# Neural-network predictions for possibly hypothetical materials (not first-principles results)

* MoN2 (P6422): ML-r²SCAN effective mass of a hole (m*h) 0.67 m_0
* CsEu(SO4)2 (C2/m): ML-r²SCAN effective mass of a hole (m*h) 10.3 m_0
* GaMg2CrF6 (I4/mmm): ML-r2SCAN+U effective mass of a hole (m*h) 9.3 m_0
* Ac2Se2S (C2/m): ML-r2SCAN+rVV10 effective mass of a hole (m*h) 1.16 m_0
* WMoN4 (Pmmn): ML-r²SCAN effective mass of a hole (m*h) 0.55 m_0
* Cs3(AsF6)F (P4/mbm): ML-r2SCAN+rVV10 effective mass of a hole (m*h) 14.7 m_0
* RaCo2(AsO4)2 (R-3): ML-r2SCAN+U effective mass of a hole (m*h) 9.6 m_0
* CdAs2O2F8 (P-1): ML-r2SCAN+rVV10 effective mass of a hole (m*h) 11.3 m_0
* K6Te4MoCl2O15 (R3m): ML-r2SCAN+rVV10 effective mass of a hole (m*h) 3.9 m_0
* C7H17ClO2Ge (P21): ML-r2SCAN+rVV10 effective mass of a hole (m*h) 12.0 m_0
* Li2PdS2 (Pbcn): ML-r²SCAN effective mass of a hole (m*h) 1.49 m_0
* Rh2(SO4)3 (R-3): ML-r2SCAN+rVV10 effective mass of a hole (m*h) 11.4 m_0
* Ba11Sn4Mo6O37 (R-3m): ML-r²SCAN effective mass of a hole (m*h) 5.1 m_0
* Cs2RhCl2H4 (I4/mmm): ML-r²SCAN effective mass of a hole (m*h) 4.0 m_0
* K3TlBr4 (I4/mmm): ML-r2SCAN+rVV10 effective mass of a hole (m*h) 0.55 m_0
* Gd2Ni2O5 (P21/m): ML-r2SCAN+U effective mass of a hole (m*h) 2.76 m_0
* MgZn2BaS4 (I-42m): ML-r2SCAN+rVV10 effective mass of a hole (m*h) 0.98 m_0
* SrAlF5 (P212121): ML-r2SCAN+U effective mass of a hole (m*h) 16.6 m_0
* Li2YUTe4 (P1): ML-r2SCAN+rVV10 effective mass of a hole (m*h) 2.39 m_0
* Cs2LiInAs2 (Ibam): ML-r2SCAN+rVV10 effective mass of a hole (m*h) 0.90 m_0
* BaZrCdHgBr9 (P-1): ML-r2SCAN+rVV10 effective mass of a hole (m*h) 7.8 m_0
* BaCrTeO6 (P312): ML-r²SCAN effective mass of a hole (m*h) 8.1 m_0
* RhPTe (P213): ML-r²SCAN effective mass of a hole (m*h) 0.305 m_0
* RbTaI6 (C2): ML-r2SCAN+rVV10 effective mass of a hole (m*h) 1.13 m_0